Calculated results with some random noise added

{"formula": "ordered Hf0.5Zr0.5O2", "sg": "Pc", "case": "Mg–Y defect pair (MgHf–YHf), chemically ordered alloy", "xc": "approximate HSE06 hybrid DFT", "remark": "Mg_Hf–Y_Hf can rearrange into a lower defect; the host may rearrange around Mg_Hf(+1); a lower state of Mg_Hf(+1) may be missing", "pairing energy (energy released on pairing) for (Mg_Hf–Y_Hf)^{0} formed from Mg_Hf^{+1} + Y_Hf^{-1} [eV]": 0.99}
{"formula": "zinc-blende Si0.5Ge0.5", "sg": "F-43m", "case": "Sb–Sn defect pair (SbSi–SnGe), chemically ordered alloy", "xc": "approximate HSE06 hybrid DFT", "remark": "Sn_Ge(0) can rearrange into a lower defect", "pairing energy (energy released on pairing) for Fermi energy at the valence band edge [eV]": -0.48}
{"formula": "alpha-quartz silica", "sg": "P3221", "case": "Ga–Sn defect pair (GaSi–SnSi)", "xc": "approximate HSE06 hybrid DFT", "pairing energy (energy released on pairing) for (Ga_Si–Sn_Si)^{0} formed from Ga_Si^{0} + Sn_Si^{0} [eV]": 0.12}
{"formula": "2H-tungsten diselenide", "sg": "P63/mmc", "case": "Re–vacancy defect pair (ReW–VSe)", "xc": "approximate HSE06 hybrid DFT", "remark": "the donor level of Re_W is probably too deep", "pairing energy (energy released on pairing) for (Re_W–V_Se)^{+1} formed from Re_W^{+1} + V_Se^{0} [eV]": 0.07}
{"formula": "wurtzite gallium nitride", "case": "B–N defect pair (B_Ga–N_i)", "xc": "approximate HSE06 hybrid DFT", "pairing energy (energy released on pairing) for neutral pair from neutral constituents [eV]": 1.03}
{"formula": "beta-gallium oxide", "sg": "C2/m", "case": "Li–H defect pair (Li_Ga–H_i)", "xc": "approximate HSE06 hybrid DFT", "pairing energy (energy released on pairing) for (Li_Ga–H_i)^{-1} formed from Li_Ga^{-2} + H_i^{+1} [eV]": 1.48}
{"formula": "θ-alumina", "case": "F–Hf defect pair (FO–HfAl)", "xc": "approximate HSE06 hybrid DFT", "pairing energy (energy released on pairing) for (F_O–Hf_Al)^{0} formed from F_O^{+1} + Hf_Al^{-1} [eV]": 1.36}
{"formula": "zinc-blende boron nitride", "case": "S–vacancy defect pair (SN–VN)", "xc": "approximate HSE06 hybrid DFT", "remark": "S_N–v_N(0) can rearrange into a lower defect; S_N–v_N can rearrange into a lower defect; v_N can rearrange into a lower defect", "pairing energy (energy released on pairing) for neutral pair from neutral constituents [eV]": 3.1}